ML estimates for possibly hypothetical materials (not simulated directly).

Calculations on a Lu contact on diamond(111) with ML-r2SCAN with HSE06 band edges (remark: this method failed a lab check) yield an electron barrier of 4.12 eV.

Calculations on a-MgO0.55N0.3 with ML-r2SCAN+rVV10 (remark: a learned potential made the glass) yield a density of 2.78 g/cm³.

With ML-r2SCAN+rVV10, we obtain for CsK2At3 (P-3m1) a bulk modulus of 11.9 GPa.

Calculations on a MoN contact on AlAs(001) with ML-r2SCAN yield an interface energy of -2.91 J/m².

With ML-r2SCAN, we obtain for an Au3In contact on ZnSe(001) an interface energy of 0.43 J/m².

Calculations on Tb(NO3)(OH)2 (P2_1) with ML-HSE06 (remark: 4f levels left out) yield a predicted band gap of 5.49 eV.

Calculations on P63mc CdSe(0001)A on Fm-3m PbS(111) with ML-r2SCAN+rVV10 (remark: this method failed a lab check) yield a work of separation of 0.62 J/m².

Calculations on SnInNS (P1) with ML-HSE06 with spin-orbit coupling where it matters, over all directions yield an electron effective mass of 0.39 m_e.

Calculations on P-6m2 WC(10-11) on P63/mmc Zr3Al3C5(0001) with ML-r2SCAN+rVV10 (remark: this method failed a lab check) yield a work of separation of 3.66 J/m².

Calculations on Ba3Be4Si10Ni4O31 (Cmm2) with ML-LDA yield an electronic permittivity of 2.93.

With ML-r2SCAN with HSE06 band edges, we obtain for an IrSn contact on Ge(111) (remark: this method failed a lab check) an electron barrier of 0.70 eV.

With ML-r2SCAN+rVV10, we obtain for a-SnO2-ZnO-In2O3-GeO2 (molar ratio 64.2:21.1:5.3:9.5) (remark: a learned potential made the glass) a formation energy of -1.72 eV/atom.

Calculations on the LaGaO3/PbTiO3 heterojunction, strained to KTaO3 (001) with an ML model of a dielectric-dependent hybrid with spin–orbit coupling (remark: this method failed a lab check) yield a hole barrier from the first layer into the second of -1.14 eV.

With ML-r2SCAN+rVV10, we obtain for double-layer InSe (remark: this method failed a lab check) a work of separation of 0.240 J/m².

Calculations on P42/mnm SnO2(110) on Fm-3m PbSe(100) with ML-r2SCAN+rVV10 with HSE06 band edges yield a valence offset (film less substrate) of -3.26 eV.

With ML-HSE06 with spin–orbit coupling, we obtain for In0.375Al0.625P/Al0.8125Ga0.1875As on GaP(001) (remark: this method failed a lab check) a hole barrier from the first layer into the second of -0.43 eV.